These calculated values have been blurred a little, so none is exact.

We consider the Fe-Li pair (Fe(Ga)–Li(i)) in GaN, for which the approximate HSE06 association energy ((Fe(Ga)-Li(i))^{•} from Fe(Ga)^{×} + Li(i)^{•}, positive if bound) is about -0.3 eV.
We consider the H-H pair (H(i)–H(i)) in MgO, for which the approximate PBE0 association energy ((H(i)-H(i))′′ from H(i)′ + H(i)′, positive if bound) is -0.18 eV.
Estimated association energy ((Al(B)-V(B))′ from Al(B)^{×} + V(B)′, positive if bound) for Al on B's site next to a vacancy of B in h-BN (P63/mmc) (remark: v_B can rearrange into a lower defect) (approximate PBE0): 1.03 eV.
The approximate r²SCAN functional places the association energy ((C(O)-Ti(Al))^{•••} from C(O)^{••} + Ti(Al)^{•}, positive if bound) for the C-Ti pair (C(O)–Ti(Al)) in α-Al2O3 at about 0.05 eV.
